Rough figures, taken from calculations and perturbed at random.

When HfNI/HfSSe bilayer is treated with approximate r2SCAN+rVV10 with HSE06 band edges, the E_c(HfNI) - E_c(HfSSe) is about 1.1 eV.
Q: What is the approximate r2SCAN+rVV10 with HSE06 band edges E_c(SnO) - E_c(CH) for SnO/CH bilayer? A: about -0.96 eV.
For BiI3 on PtSeTe, we find the approximate r2SCAN+rVV10 with HSE06 band edges E_c(BiI₃) - E_c(PtSeTe) to be about -0.87 eV.
What does approximate r2SCAN+rVV10 with HSE06 band edges give for the E_c(CF) - E_c(SnS) of CF/SnS bilayer? about -0.8 eV.
The approximate r2SCAN+rVV10 with HSE06 band edges number for the E_c(MoTeSe) - E_c(MoSe₂) of MoTeSe/MoSe₂ bilayer is -0.39 eV.
Going by approximate r2SCAN+rVV10 with HSE06 band edges, the E_c(PtTeSe) - E_c(Mo₀.₂₅W₀.₇₅S₂) for PtTeSe/Mo₀.₂₅W₀.₇₅S₂ bilayer should be about -0.81 eV.
For HfSSe/WTe₂ bilayer (remark: unreliable, as it has next to no gap), approximate r2SCAN+rVV10 with HSE06 band edges gives the E_c(HfSSe) - E_c(WTe₂) as -0.7 eV.
The short answer is that the approximate r2SCAN+rVV10 with HSE06 band edges E_c(Mo₀.₇₅W₀.₂₅Te₂) - E_c(WTeS) for Mo₀.₇₅W₀.₂₅Te₂/WTeS bilayer is 0.68 eV.
Using approximate r2SCAN+rVV10 with HSE06 band edges, we find that the E_c(MoSe₂) - E_c(phosphorene) for MoSe₂/phosphorene bilayer is 0.2 eV.
In approximate r2SCAN+rVV10 with HSE06 band edges, the E_c(SnSe) - E_c(BiBrTe) associated with SnSe/BiBrTe bilayer is about 1.33 eV.
Checked the approximate r2SCAN+rVV10 with HSE06 band edges E_c(GeI₂) - E_c(BiTeBr) for GeI2 on BiTeBr and got 1.56 eV.
With the approximate r2SCAN+rVV10 with HSE06 band edges functional, the E_c(MoTeS) - E_c(MoTe₂) for MoTeS on MoTe2 works out to -0.80 eV.
Q: What is the approximate r2SCAN+rVV10 with HSE06 band edges E_c(WS₂) - E_c(ZrSe₃) for WS₂/ZrSe₃ bilayer? A: about 0.89 eV.
We consider PtTeSe on Mo0.25W0.75S2, for which the approximate r2SCAN+rVV10 with HSE06 band edges E_c(PtTeSe) - E_c(Mo₀.₂₅W₀.₇₅S₂) is -0.60 eV.
